Surrogate-model predictions

When P-3m1 Ti2O(0001) on Fddd RuGa2(111) is calculated with ML-r2SCAN+rVV10 (remark: this method failed a lab check: work of separation), the work of separation is 3.54 J/m^2.

We ran ML-r2SCAN+rVV10 on LaGaO₃ (120) with an Al (111) overlayer (remark: this method failed a lab check: a work of adhesion's change between two substrates) and found that its work of separation is 1.24 J/m^2.

We ran ML-r2SCAN+rVV10 on tetragonal K₂PdCl₄ (001) on top of tetragonal MgH₂ (110) and found that its work of separation is 0.07 J/m^2.

We ran ML-r2SCAN+rVV10 on trigonal GeO₂ (101̄1) on top of orthorhombic Cs₂P₃ (001) and found that its work of separation is 0.65 J/m^2.

When orthorhombic CrSBr (001) on top of trigonal HfS₂ (0001) is calculated with ML-r2SCAN+rVV10, the work of separation is 0.19 J/m^2.

When CsCl-type HoRh (110) on top of hexagonal SrAg₅ (112̄1) is calculated with ML-r2SCAN+rVV10, the work of separation is 2.03 J/m^2.

When B2 PrHg (110) on top of orthorhombic CaSnO₃ (100) is calculated with ML-r2SCAN+rVV10 (remark: this method failed a lab check: work of separation), the work of separation is 2.27 J/m^2.

When orthorhombic YGe (001) on top of hexagonal Ti₂InN (0001) is calculated with ML-r2SCAN+rVV10, the work of separation is 2.92 J/m^2.

We ran ML-r2SCAN+rVV10 on Fd-3m SrPd2(100) on P63mc PbI2(0001) (remark: this method failed a lab check: work of separation) and found that its work of separation is 0.75 J/m^2.

When P-3m1 CaCd2P2(0001) on R-3c Ga2O3(0001) is calculated with ML-r2SCAN+rVV10, the work of separation is 1.14 J/m^2.

When orthorhombic VB (010) on top of hexagonal VB₂ (101̄2) is calculated with ML-r2SCAN+rVV10, the work of separation is 6.22 J/m^2.

When face-centered cubic Rh (100) on top of cubic Ba₃SnO (110) is calculated with ML-r2SCAN+rVV10, the work of separation is 2.13 J/m^2.

When rhombohedral Bi₄Se₃ (0001) on top of fcc Cu (100) is calculated with ML-r2SCAN+rVV10, the work of separation is 1.17 J/m^2.

We ran ML-r2SCAN+rVV10 on R-3 Mo3Te4(10-11) on Pm-3m HoTl(110) and found that its work of separation is 1.56 J/m^2.

When MoC (101̄1) with a Ca (111) overlayer is calculated with ML-r2SCAN+rVV10 (remark: this method has passed no lab check, and failed one on pairs that react), the work of separation is 2.35 J/m^2.

When tetragonal Pt₃Ge (211) on top of AlB2-type YbSi₂ (101̄1) is calculated with ML-r2SCAN+rVV10, the work of separation is 3.18 J/m^2.

We ran ML-r2SCAN+rVV10 on hexagonal Tc (0001) on top of CaCu5-type ThIr₅ (101̄0) and found that its work of separation is 4.5 J/m^2.

When ζ-Fe2N-type V₂C (010) on top of cubic TiRu (100) is calculated with ML-r2SCAN+rVV10, the work of separation is 4.67 J/m^2.

When Fm-3m MgO(100) on P4/nmm NaMgAs(001) is calculated with ML-r2SCAN+rVV10, the work of separation is 0.43 J/m^2.

We ran ML-r2SCAN+rVV10 on Im-3m Mo(110) on R-3m NaInSe2(10-14) (remark: this method failed a lab check: work of separation) and found that its work of separation is 2.03 J/m^2.

When B2 TmTl (110) on top of cubic Laves phase LuIr₂ (111) is calculated with ML-r2SCAN+rVV10, the work of separation is 3.45 J/m^2.

When Pm-3m TiRe(100) on Pm-3m PrMg(100) is calculated with ML-r2SCAN+rVV10, the work of separation is 3.5 J/m^2.

When orthorhombic Cr₃C₂ (100) on top of tetragonal CuInSe₂ (110) is calculated with ML-r2SCAN+rVV10 (remark: this method failed a lab check: work of separation), the work of separation is 2.37 J/m^2.

When cubic C (111) on top of cubic AlP (110) is calculated with ML-r2SCAN+rVV10, the work of separation is 3.09 J/m^2.

When Fm-3m CoSi2(110) on P63/mmc BN(0001) is calculated with ML-r2SCAN+rVV10 (remark: this method failed a lab check: work of separation), the work of separation is 0.37 J/m^2.

When Pm-3m TaIr3(111) on R-3c GaF3(0001) is calculated with ML-r2SCAN+rVV10 (remark: this method failed a lab check: work of separation), the work of separation is 1.92 J/m^2.

When cubic NiMnSb (110) on top of orthorhombic SnS (100) is calculated with ML-r2SCAN+rVV10 (remark: this method failed a lab check: work of separation), the work of separation is 0.9 J/m^2.

We ran ML-r2SCAN+rVV10 on tetragonal TiAl₃ (001) on top of trigonal Ni₂In₃ (101̄0) and found that its work of separation is 3.03 J/m^2.

When rock-salt NbN (100) on top of cubic CdSe (100) is calculated with ML-r2SCAN+rVV10 (remark: this method failed a lab check: work of separation), the work of separation is 0.95 J/m^2.

We ran ML-r2SCAN+rVV10 on tetragonal Fe₂B (211) on top of B1 KF (100) (remark: this method failed a lab check: work of separation) and found that its work of separation is 0.46 J/m^2.

When face-centered cubic Pd (100) on top of rock-salt ThGe (100) is calculated with ML-r2SCAN+rVV10, the work of separation is 3.78 J/m^2.

We ran ML-r2SCAN+rVV10 on hexagonal C (0001) on top of hexagonal GaN (0001)A (remark: this method failed a lab check: work of separation) and found that its work of separation is 0.49 J/m^2.